formula & space group & system & method & result \\
\hline
Sr$_{2}$CaGaS$_{4}$F & No. 69 & calculated at 300 K & ML-r2SCAN meta-GGA & median phonon lifetime (heat-carrying modes) 4.8 ps \\
V$_{3}$Ga$_{3}$Ge$_{4}$Pt$_{12}$Au$_{2}$ & No. 44 & - & ML-r2SCAN meta-GGA & single-crystal elastic constant C33 258 GPa \\
K$_{4}$Y$_{3}$Np$_{2}$ScS$_{12}$ & No. 2 & - & ML-r²SCAN+rVV10 & v$_{l}$ 4.33 km s⁻¹ \\
Hf6Pb2O & P-1 & - & ML-r2SCAN meta-GGA & D(E$_{F}$) 0.476 per eV per atom \\